{"formula": "BaSc3NiAgTe8", "sg": "P3, #143", "xc": "ML-r2SCAN meta-GGA", "estimated bandgap [eV]": 0.00}
{"formula": "TaRu on Si(111), with segregated Y", "xc": "ML-r2SCAN meta-GGA", "interface energy [J m-2]": -0.47}
{"formula": "amorphous As8Sb18Te68Se6 (at.%)", "xc": "ML-r2SCAN with HSE06's shift", "remark": "a learned potential made the glass; this method failed a lab check", "estimated optical band gap (Tauc) [eV]": 0.56}
{"formula": "Sr2HfZrAs4", "sg": "P2/m, #10", "xc": "ML-r2SCAN meta-GGA", "incompressibility [GPa]": 74}